Estimates for ideal, clean interfaces

estimated r²SCAN+rVV10 run on C2/m Ni3Sn4(001) on R-3m TlSbTe2(01-12) (remark: this method failed a lab check: work of separation) finished: work of separation (WoS) = 0.94 J/m2
estimated r²SCAN+rVV10 run on YNi2(100) on tungsten disilicide (001) finished: work of separation (WoS) = 3.93 J/m2
estimated r²SCAN+rVV10 run on trigonal silica(10-11) on rubidium chloride (100) finished: work of separation (WoS) = 0.85 J/m2
estimated r²SCAN+rVV10 run on Ama2 Sr2GeSe4(010) on P2/c MgWO4(110) finished: work of separation (WoS) = 0.68 J/m2
estimated r²SCAN+rVV10 run on Pm-3m TmIn3(110) on C2/m TaTe2(20-1) finished: work of separation (WoS) = 1.08 J/m2
estimated r²SCAN+rVV10 run on Pm-3m TiIr3(100) on I4/mmm Gd2BiO2(001) finished: work of separation (WoS) = 4.01 J/m2
estimated r²SCAN+rVV10 run on Ru7B3(0001) on bismuth telluride (0001) (remark: this method failed a lab check: work of separation) finished: work of separation (WoS) = 2.58 J/m2
estimated r²SCAN+rVV10 run on barium iodide (001) on BaMg2P2(0001) finished: work of separation (WoS) = 0.39 J/m2
estimated r²SCAN+rVV10 run on R-3m CaCN2(11-20) on Pnnm FeP2(101) finished: work of separation (WoS) = 0.87 J/m2
estimated r²SCAN+rVV10 run on P63/mmc NbSe2(0001) on Pnma SrZnO2(001) (remark: this method failed a lab check: work of separation) finished: work of separation (WoS) = 0.64 J/m2
estimated r²SCAN+rVV10 run on Cmcm Ca3VN3(001) on Cmc21 Bi2GeO5(110) finished: work of separation (WoS) = 1.82 J/m2
estimated r²SCAN+rVV10 run on protactinium nitride (100) on gadolinium vanadate (110) (remark: this method failed a lab check: work of separation) finished: work of separation (WoS) = 1.9 J/m2
estimated r²SCAN+rVV10 run on tantalum(111) on calcium sulfide (100) (remark: this method failed a lab check: work of separation) finished: work of separation (WoS) = 1.63 J/m2
estimated r²SCAN+rVV10 run on strontium(0001) on MnPd(110) finished: work of separation (WoS) = 2.07 J/m2
estimated r²SCAN+rVV10 run on SrAg5(0001) on Pd3Sn(111) finished: work of separation (WoS) = 2.4 J/m2
estimated r²SCAN+rVV10 run on protactinium nitride (111) on terbium(10-10) finished: work of separation (WoS) = 3.09 J/m2